Values estimated by a neural network for materials that may not exist (not first-principles results)

Rh(111) on TaN-ended TaN(0001) (ε-TaN structure) | ML-r²SCAN+rVV10 (remark: this method failed a lab check) | work of separation W_sep: 2.88 J m⁻²